Learned estimates of DFT results for real and hypothetical materials (not first-principles results):

At the ML-r2SCAN level, ScCuIr6 (P4/mmm) shows a width of the hyperbolic region of 0.00 eV. According to ML-r2SCAN, Hf14Al8In7Co2Ag (I-4m2) has a width of the hyperbolic region of 0.00 eV. According to ML-r2SCAN, Ti2NbCu3B3 (P4/mmm) has a width of the hyperbolic region of 0.00 eV. At the ML-r2SCAN level, Ba2Fe2Cu3Ge2Ir5 (C2/m) shows a width of the hyperbolic region of 0.00 eV. At the ML-r2SCAN level, Ti3MoIr (Cmcm) shows a width of the hyperbolic region of 0.00 eV. At the ML-r2SCAN level, Y3Zn2Pd2Pt (Amm2) shows a width of the hyperbolic region of 0.00 eV. According to ML-r2SCAN, Ag2BGeS4 (I-4) has a width of the hyperbolic region of 0.18 eV. At the ML-r2SCAN level, In2Ti9N8 (R-3m) shows a width of the hyperbolic region of 0.00 eV. At the ML-r2SCAN level, La2Mg9ZnIn6Ag15 (P63/mcm) shows a width of the hyperbolic region of 0.00 eV. According to ML-r2SCAN, ErRuGa (Pnma) has a width of the hyperbolic region of 0.00 eV. According to ML-r²SCAN+rVV10, SiSnBiTe (R3m) has a width of the hyperbolic region of 0.00 eV. According to ML-r2SCAN, Nb3Sn2 (I4/mmm) has a width of the hyperbolic region of 0.00 eV.